Estimated by a model fitted to DFT

According to ML-predicted r²SCAN+rVV10, Cmcm HfGe2(021) on Pnma Ni2Si(101) has a work of separation of 2.91 J m⁻².
According to ML-predicted r²SCAN+rVV10, cubic La(111)/PrMg(111) has a work of separation of 1.72 J m⁻².